Calculated results with some random noise added

Calculations on the nearest-neighbour pair of an interstitial O atom and O at an interstitial site in monoclinic HfO2 with approximate HSE06 (remark: O_i–O_i(-4) may not be converged) yield a binding energy when E_F lies at the conduction band's bottom of -0.66 eV.
Calculations on S on O's site next to interstitial O in α-quartz SiO2 with approximate HSE06 yield a fixed-charge binding energy for S_O(0) + O_i(-2) → S_O–O_i(-2) of 0.9 eV.
With approximate HSE06, we obtain for a complex of the As-on-N substitution and C at a site normally held by Ga at nearest-neighbour separation in wurtzite GaN in P63mc (remark: As_N–C_Ga(+1) can rearrange into a lower defect; As_N–C_Ga can rearrange into a lower defect) a binding energy at E_F = mid-gap of 1.68 eV.
With approximate HSE06, we obtain for an extra, interstitial O atom next to an O atom at an interstitial site in alpha-Al2O3 in R-3c a defect-pair binding energy for O_i(0) + O_i(+1) → O_i–O_i(+1) of 0.05 eV.
With approximate HSE06, we obtain for Si on Zr's site next to Sr on Zr's site in monoclinic ZrO2 (remark: the host may rearrange around Si_Zr–Sr_Zr(0); the host may rearrange around Sr_Zr(+2)) a pair binding energy for a Fermi level at the host's own trapped hole's level of 0.88 eV.
With approximate HSE06, we obtain for a V_N vacancy paired with interstitial H in wurtzite AlN in P63mc a binding energy (positive if they attract) (v_N(0) + H_i(-1) → v_N–H_i(-1)) of 0.88 eV.
Calculations on Zn on Si's site next to interstitial Fe in silicon with approximate HSE06 yield a binding energy associated with Zn_Si(-1) + Fe_i(+1) → Zn_Si–Fe_i(0) of 1.2 eV.
With approximate HSE06, we obtain for substitutional Ga on the In sublattice next to a Zn_In substitution in bixbyite In2O3 in Ia-3 a binding energy for Ga_In(0) + Zn_In(-1) → Ga_In–Zn_In(-1) of 0.34 eV.
Calculations on Mg on Hf's site next to W on Hf's site in Hf0.5Zr0.5O2 in hafnia's polar orthorhombic form, with Hf and Zr in alternate (001) planes with approximate HSE06 (remark: the host may rearrange around Mg_Hf(0)) yield a binding energy of the neutral pair of 5.2 eV.
With approximate HSE06, we obtain for a nearest-neighbor pair of a H interstitial and substitutional Ag on the Zn sublattice in wurtzite ZnO in P63mc a pair binding energy for a Fermi level at the conduction band's bottom of 1.51 eV.